Estimated by a model fitted to DFT

Compound & Symmetry & Case & Theory & Result \\
\hline
InGaZnO4 & P2/m & As_O substitution paired with a phosphorus atom occupying a gallium site, an ordered alloy & surrogate HSE06 & defect-pair binding energy for As_O(0) + P_Ga(+2) → As_O–P_Ga(+2) 0.59 eV \\
cubic Y2O3 & Ia-3 & Ge atom occupying an Y site paired with an extra, interstitial Co atom & ML-predicted HSE06 & stabilization energy of the pair in Ge_Y(+1) + Co_i(+1) → Ge_Y–Co_i(+2) 0.41 eV \\
wurtzite GaN & P63mc & Re on the Ga site next to substitutional Ta on the Ga sublattice & ML-HSE06 & pair binding energy (Re_Ga(-1) + Ta_Ga(0) → Re_Ga–Ta_Ga(-1)) 0.96 eV \\
zinc-blende SiGe & F-43m & Br on Si's site next to F on Si's site, an ordered alloy & ML-predicted HSE06 & binding energy of the neutral pair 1.29 eV \\
cuprite (cuprous oxide) & - & complex of bromine incorporated on the oxygen sublattice and vanadium at an interstitial site & ML-DFT-HSE06 & E$_b$ (positive if bound) for Br$_{O}^{•}$ + vanadium$_{i}^{•}$ ⇌ (Br$_{O}$-vanadium$_{i}$)$^{••}$ -0.02 eV \\
wurtzite AlN & - & complex of Ge at an Al site and substitutional La on the Al sublattice & ML-HSE06 & neutral-state association energy 0.44 eV \\
β-Ga2O3 & - & one Mg atom in place of a host Ga atom and Ni at a site normally held by Ga on neighbouring sites & ML-predicted HSE06 & binding energy for Mg_Ga(0) + Ni_Ga(+1) → Mg_Ga–Ni_Ga(+1) 0.4 eV \\
tetragonal rutile SnO2 & - & Sb at a site normally held by Sn in the first coordination shell of Ca substituting for Sn & ML-estimated HSE06 & binding energy of the neutral pair 2.69 eV \\
polar orthorhombic HfO2 & - & 1NN complex of Zr occupying one Hf site with an interstitial Hf atom & ML-predicted HSE06 & binding energy, neutral complex from neutral partners 0.27 eV \\
bulk 2H-WS2 & - & Ca in place of one W atom paired with Li on the W site & ML-predicted HSE06 & charge-conserving binding energy for Ca_W(0) + Li_W(-1) → Ca_W–Li_W(-1) 1.95 eV \\
silicon & - & O substituting for Si with the Se-on-Si substitution as its nearest neighbour & surrogate HSE06 & Fermi-level-dependent binding energy at the valence band's top 1.49 eV \\
B1 MgO & - & Ni on Mg's site next to a vacancy of Mg & ML-estimated HSE06 & binding energy (positive if they attract) (Ni_Mg(+2) + v_Mg(0) → Ni_Mg–v_Mg(+2)) 0.97 eV \\
Si2N2O & Cmc21 & interstitial Cl as a nearest neighbour of Be substituting for Si & ML-predicted HSE06 & binding energy of the complex formed via Be_Si(-2) + Cl_i(+1) → Be_Si–Cl_i(-1) 3.18 eV \\
wurtzite BeO & - & Zn_Be substitutional defect with a single Mg atom replacing Be as its nearest neighbour & surrogate HSE06 & binding energy (positive if they attract) (Mg_Be(-2) + Zn_Be(-2) → Mg_Be–Zn_Be(-4)) -0.63 eV \\
diamond (C) & - & As on C's site next to interstitial Be & ML-estimated HSE06 & binding energy at E_F = the valence band's top -1.21 eV \\
monoclinic ZrO2 & - & 1NN complex of one Mn atom in place of a host Zr atom with an interstitial Co atom & ML-estimated HSE06 & association energy for Mn_Zr(-2) + Co_i(-1) → Mn_Zr–Co_i(-3) 0.61 eV \\